compound; space group; system; theory; remark; result
film of CuPd (110) on Y2SiO5 (−111); -; -; ML-r2SCAN+rVV10; this method failed a lab check; W_sep 1.17 J/m2
Al0.125Ga0.875Sb/In0.1875Al0.8125As0.5Sb0.5 on InAs0.4375P0.5625(001); -; -; ML-HSE06+SOC; this method failed a lab check; CBO (In0.1875Al0.8125As0.5Sb0.5 − Al0.125Ga0.875Sb) 0.07 eV
AlIn gate on Al2O3, with 2 O/nm² at the interface; -; -; ML-r2SCAN; a learned potential made the glass; work of separation W_sep without relaxation 1.79 J/m2
film of Ni (111) on Zr-terminated Zr2SnC (0001); -; -; ML-r2SCAN+rVV10; this method failed a lab check; W_sep 4.78 J/m2
LiCoAsO4; Pnma; -; ML-r2SCAN; -; estimated bandgap energy 1.54 eV
orthorhombic GdScO3 (001)/rhombohedral Ba3V2O8 (01-12) heterojunction; -; -; ML-r2SCAN+rVV10 with HSE06 band edges; 4f levels left out; VBO (GdScO3 − Ba3V2O8) 1.22 eV
Cr3As4; R-3m; neutral As vacancy, As-rich; ML-r2SCAN+rVV10; -; defect formation energy 1.86 eV
melt-quenched amorphous 49SiO2-26SrO-25TeO2 (mol%); -; -; ML-r2SCAN with HSE06's shift; "a learned potential made the glass; this method failed a lab check"; estimated Tauc optical gap 4.28 eV
Ca6Sn2PF; No. 225; -; ML-r2SCAN; -; m_h 0.168 m_e
Ca3MnB4TeO9; Cmc21; -; ML-r2SCAN; -; average electron effective mass 1.98 m_e
PtSI2; No. 11; (001) surface; ML-r2SCAN+rVV10; -; VBM depth below vacuum 5.75 eV
Cs4CdGa12Sb6P4; No. 8; -; ML-r2SCANh; without LO-TO splitting; top zone-centre optical mode 336 cm⁻¹